Learned estimates of DFT results for possibly hypothetical materials (not calculations).

ML-r2SCAN+rVV10 predicts that the PtTe₂/1L MoTe₂ contact has an unrelaxed separation energy per unit area of 0.28 J/m^2.
ML-r2SCAN+rVV10 gives the NiSi₂(110)/1L antimonene contact an unrelaxed separation energy per unit area of 0.64 J/m^2.
ML-r2SCAN+rVV10 predicts that the RuO₂(110)/1L WSe₂ contact has an unrelaxed separation energy per unit area of 0.42 J/m^2.
ML-r2SCAN+rVV10 gives the TiTe₂/1L PtTe₂ contact an unrelaxed separation energy per unit area of 0.28 J/m^2.
ML-r2SCAN+rVV10 predicts that the Cu(110)/1L WS₂ contact has an unrelaxed separation energy per unit area of 0.97 J/m^2.
ML-r2SCAN+rVV10 gives the Ni(100)/1L InSe contact an unrelaxed separation energy per unit area of 1.88 J/m^2.
ML-r2SCAN+rVV10 predicts that the Pb(111)/1L HfS₂ contact has an unrelaxed separation energy per unit area of 0.48 J/m^2.
ML-r2SCAN+rVV10 predicts that the TiC(100)/1L GaSe contact has an unrelaxed separation energy per unit area of 0.40 J/m^2.
ML-r2SCAN+rVV10 gives the ZrC(100)/1L ZrNCl contact an unrelaxed separation energy per unit area of 0.52 J/m^2.
ML-r2SCAN+rVV10 gives the CoSi₂(111)/1L SnO contact an unrelaxed separation energy per unit area of 1.21 J/m^2.
ML-r2SCAN+rVV10 gives the IrO₂(110)/1L Sb₂Te₃ contact an unrelaxed separation energy per unit area of 1.44 J/m^2.
ML-r2SCAN+rVV10 gives monolayer MoSSe (Se side down) on In(101) an unrelaxed separation energy per unit area of 0.44 J/m^2.
ML-r2SCAN+rVV10 gives the Sc(0001)/1L Bi₂Te₃ contact an unrelaxed separation energy per unit area of 3.70 J/m^2.
ML-r2SCAN+rVV10 gives the ZrTe₂/1L ZrS₃ contact an unrelaxed separation energy per unit area of 0.27 J/m^2.
ML-r2SCAN+rVV10 predicts that the TiS₂/1L WSe₂ contact has an unrelaxed separation energy per unit area of 0.31 J/m^2.
ML-r2SCAN+rVV10 predicts that the Zr(0001)/1L HfSe₂ contact has an unrelaxed separation energy per unit area of 2.17 J/m^2.
ML-r2SCAN+rVV10 predicts that the RuO₂(110)/1L GaSe contact has an unrelaxed separation energy per unit area of 0.35 J/m^2.
ML-r2SCAN+rVV10 gives the Ni(110)/1L Bi₂Te₃ contact an unrelaxed separation energy per unit area of 2.71 J/m^2.
ML-r2SCAN+rVV10 predicts that the VN(100)/1L ZrS₂ contact has an unrelaxed separation energy per unit area of 0.86 J/m^2.
ML-r2SCAN+rVV10 predicts that monolayer α-In2Se3 (octahedral In down) on Rh(110) has an unrelaxed separation energy per unit area of 2.68 J/m^2.
ML-r2SCAN+rVV10 predicts that the Tl(0001)/1L MoS₂ contact has an unrelaxed separation energy per unit area of 0.50 J/m^2.
ML-r2SCAN+rVV10 predicts that the Ni(100)/1L HfS₂ contact has an unrelaxed separation energy per unit area of 1.76 J/m^2.
ML-r2SCAN+rVV10 predicts that the As(0001)/1L PtS₂ contact has an unrelaxed separation energy per unit area of 0.28 J/m^2.
ML-r2SCAN+rVV10 predicts that the MoSi₂(110)/1L Sb₂Te₃ contact has an unrelaxed separation energy per unit area of 1.23 J/m^2.
ML-r2SCAN+rVV10 gives the PdTe₂/1L HfS₂ contact an unrelaxed separation energy per unit area of 0.24 J/m^2.
ML-r2SCAN+rVV10 predicts that the V(110)/1L h-BN contact has an unrelaxed separation energy per unit area of 1.57 J/m^2.
ML-r2SCAN+rVV10 gives the WSi₂(110)/1L SnSe contact an unrelaxed separation energy per unit area of 1.54 J/m^2.
ML-r2SCAN+rVV10 gives the Mg(101̄0)/1L PdS₂ contact an unrelaxed separation energy per unit area of 1.87 J/m^2.
ML-r2SCAN+rVV10 gives the Nb(110)/1L WS₂ contact an unrelaxed separation energy per unit area of 1.78 J/m^2.
ML-r2SCAN+rVV10 predicts that monolayer GaSe on NiTe2 has an unrelaxed separation energy per unit area of 0.26 J/m^2.
ML-r2SCAN+rVV10 gives the Tl(101̄0)/1L MoSe₂ contact an unrelaxed separation energy per unit area of 0.43 J/m^2.
ML-r2SCAN+rVV10 gives the W(100)/1L antimonene contact an unrelaxed separation energy per unit area of 4.59 J/m^2.